Machine-learning estimates, not calculations

1. R3m MoS2(0001) on I4/mmm La2O2Te(103): ML-estimated r2SCAN+rVV10 W_sep 0.4 J m⁻²
2. Pm-3m CoAl(100)/P4/mmm MnIr(101) stack: ML-estimated r2SCAN+rVV10 W_sep 5.3 J m⁻²
3. I41/amd YSi2(001)/Fm-3m KF(100) stack: ML-estimated r2SCAN+rVV10 (remark: this method failed a lab check: work of separation) W_sep 0.3 J m⁻²
4. Pm-3m HoMg(100)/I4/mcm Fe2B(001) stack: ML-estimated r2SCAN+rVV10 W_sep 4 J m⁻²
5. R-3 Mo3Te4(01-12)/Pm-3m YZn(110) stack: ML-estimated r2SCAN+rVV10 W_sep 1.6 J m⁻²
6. Pm-3m LaPb3(110)/Pm-3m FeRh(110) stack: ML-estimated r2SCAN+rVV10 W_sep 2 J m⁻²
7. Y-terminated YB2(0001) (aluminium diboride type)–CuPd(110) interface: ML-estimated r2SCAN+rVV10 (remark: this method has passed no lab check, and failed one on pairs that react) W_sep 3.6 J m⁻²
8. I41/amd YSi2(103)/Immm RbO(011) stack: ML-estimated r2SCAN+rVV10 (remark: this method failed a lab check: work of separation) W_sep 0.4 J m⁻²
9. P63/mmc Co(10-10)/C2/m PaOBr3(10-1) stack: ML-estimated r2SCAN+rVV10 (remark: this method failed a lab check: work of separation) W_sep 0.6 J m⁻²
10. P-421m BaSe3(001)/Pnma LaBO3(101) stack: ML-estimated r2SCAN+rVV10 W_sep 0.5 J m⁻²
11. P-3m1 PtS2(0001)/F-43m GaN(111)A stack: ML-estimated r2SCAN+rVV10 W_sep 1.5 J m⁻²
12. Fm-3m HfN(100)/Cmcm SrSn(001) stack: ML-estimated r2SCAN+rVV10 W_sep 1.1 J m⁻²
13. I4/m Nb5Te4(110) on R-3m LiPb(11-20): ML-estimated r2SCAN+rVV10 W_sep 0.6 J m⁻²
14. I4/m Ti5Te4(110)/Fd-3m C(100) stack: ML-estimated r2SCAN+rVV10 (remark: this method failed a lab check: work of separation) W_sep 1.9 J m⁻²
15. Cmcm VB(001)/P63/mmc WSe2(0001) stack: ML-estimated r2SCAN+rVV10 (remark: this method failed a lab check: work of separation) W_sep 1 J m⁻²
16. P-62m NaO(10-10)/P3m1 CuScS2(11-20) stack: ML-estimated r2SCAN+rVV10 W_sep 1.2 J m⁻²
17. Pm-3m NbRh3(110)/Fm-3m YP(100) stack: ML-estimated r2SCAN+rVV10 W_sep 3 J m⁻²
18. Sc-terminated ScB2(11−21) (aluminium diboride type)–Au(111) interface: ML-estimated r2SCAN+rVV10 (remark: this method has passed no lab check, and failed one on pairs that react) W_sep 2.7 J m⁻²
19. Pnma CoB(001) on P-6m2 ZrTe(10-11): ML-estimated r2SCAN+rVV10 W_sep 3.5 J m⁻²
20. P4/mmm TiAl(101)/P6/mmm YB2(10-11) stack: ML-estimated r2SCAN+rVV10 W_sep 3.1 J m⁻²
21. P63/mmc PdTe(10-10)/P-6m2 NbN(10-10) stack: ML-estimated r2SCAN+rVV10 W_sep 0.5 J m⁻²
22. Pm-3m HfIr3(110)/I-42m V3S(110) stack: ML-estimated r2SCAN+rVV10 W_sep 4.5 J m⁻²
23. Pm-3n Mo3Ge(100)/Pmc21 AlGaN2(010) [wurtzite (10-10)] stack: ML-estimated r2SCAN+rVV10 (remark: this method failed a lab check: work of separation) W_sep 2.8 J m⁻²
24. Im-3m W(110)/Fm-3m NaI(100) stack: ML-estimated r2SCAN+rVV10 (remark: this method failed a lab check: work of separation) W_sep 0.5 J m⁻²